Surrogate-model predictions for known or invented materials.

Compound	Symmetry	Method	Highest infrared-active longitudinal optical mode frequency [cm^-1]
La2ZnBr8	C2/m	ML-r2SCAN	224
Rb2GeSe4	C2/m	ML-r2SCAN and r2SCAN+rVV10	336
Cs2SeO4	Pnma	ML-r2SCAN	888
MgBi2ZrO6	R3	ML-r2SCAN	675
SrYAgTe2Se	Cmcm	ML-r2SCAN and r2SCAN+rVV10	195
Y2WO6	P42/mnm	ML-r2SCAN	787
CaCdSeS	P-4	ML-r2SCAN+rVV10 and r2SCAN	317
Mg2HgZnSe4	I-42m	ML-r2SCAN+rVV10 and r2SCAN	325